film of CaSn₃ on Si(001) by ML-r²SCAN => interfacial energy 0.54 J/m²